According to ML-r2SCAN meta-GGA, the (110) surface of NbSb (P4/mmm) has a work function of 4.30 eV.
At the ML-r2SCAN meta-GGA level, As1 La1 Se1 (#14) shows an electron effective mass of 0.30 m_e.
At the ML-r2SCAN+rVV10 level, the (13-3) facet of Be1 Cs4 Sn2 Te8 Zn1 (#9) shows a surface energy of 0.28 J/m2.
At the ML-r2SCAN meta-GGA level, Bi1 Li1 O3 (#52) shows a bulk modulus of 87 GPa.